Crystal & Space group & Case & Method & Remark & Result \\
\hline
InGaSe$_3$ & #169 & - & ML-r2SCAN+rVV10 & without LO-TO splitting & highest zone-center phonon 272 cm⁻¹ \\
FeNi$_3$Ge$_4$(10$\bar{1}$4) surface & #146 & - & ML-r2SCAN+rVV10 & - & work function 4.70 eV \\
crystalline V3Mo on amorphous Al2O3 with 4.5 O/nm² between them & - & - & ML-r2SCAN & a learned potential made the glass; this method failed a lab check & effective work function 4.11 eV \\
Ag$_2$MnF$_4$ & #14 & - & ML-r2SCAN & - & bulk modulus 62 GPa \\
a-Y-Sr-Mg-O (cation ratio Y:Sr:Mg = 61:29:10) & - & - & ML-r2SCAN with HSE06's shift & a learned potential made the glass; this method failed a lab check & estimated Tauc gap 4.76 eV \\
tetragonal AlGaAs$_2$(100) [zincblende (110)] on a cubic RuSi(110) substrate & - & - & ML-r2SCAN+rVV10 with HSE06 band edges & - & valence offset (film less substrate) -0.69 eV \\
Sc4HfAl3 & I213 & Al migration by the interstitial mechanism, path: the easiest & ML-r2SCAN on a learned potential's paths & - & migration barrier 0.60 eV \\
TlYCr$_2$O$_8$(100) surface & #82 & - & ML-r2SCAN & - & surface energy 0.42 J/m² \\